Estimated by a model fitted to DFT

CuAu-type NbIr (101)/trigonal TiTe2 (0001) junction; ML-r²SCAN+rVV10; work per unit area to separate the interface into two free surfaces 1.6 J/m2
cubic TiC (100)/trigonal ZrTe2 (0001) junction; ML-r²SCAN+rVV10; work per unit area to separate the interface into two free surfaces 0.43 J/m2
orthorhombic FeAl6 (111)/fcc Cu (110) junction; ML-r²SCAN+rVV10; work per unit area to separate the interface into two free surfaces 3.19 J/m2
P6/mmm YGa2(0001) on Fd-3m LaRu2(111); ML-r²SCAN+rVV10; work per unit area to separate the interface into two free surfaces 2.81 J/m2
Pmmn Ag3Sn(001) on R-3m LaCuO2(01-12); ML-r²SCAN+rVV10 (remark: this method failed a lab check: work of separation); work per unit area to separate the interface into two free surfaces 0.76 J/m2
NiAl (110) deposited on C49-structured TiSi2 (010); ML-r²SCAN+rVV10 (remark: this method has passed no lab check, and failed one on pairs that react); reversible work per unit area to separate the interface into two free surfaces 2.89 J/m2
Ti (0001) deposited on MgO (110); ML-r²SCAN+rVV10 (remark: this method failed a lab check: a work of adhesion's change between two substrates); reversible work per unit area to separate the interface into two free surfaces 2.77 J/m2
pyrochlore Bi2Ru2O7 (100)/body-centered cubic Mo (100) junction; ML-r²SCAN+rVV10; work per unit area to separate the interface into two free surfaces 3.9 J/m2
Sc (0001) deposited on C49-structured TiSi2 (010); ML-r²SCAN+rVV10 (remark: this method has passed no lab check, and failed one on pairs that react); reversible work per unit area to separate the interface into two free surfaces 3.29 J/m2
I4/m Zr5Te4(100) on Pnma SrRuO3(100); ML-r²SCAN+rVV10; work per unit area to separate the interface into two free surfaces 2.01 J/m2
Zn (0001) deposited on B-terminated ScB2 (11−21); ML-r²SCAN+rVV10 (remark: this method has passed no lab check, and failed one on pairs that react); reversible work per unit area to separate the interface into two free surfaces 2.52 J/m2
P63/mmc Cr2AlC(0001) on F-43m CuI(110); ML-r²SCAN+rVV10 (remark: this method failed a lab check: work of separation); work per unit area to separate the interface into two free surfaces 1.68 J/m2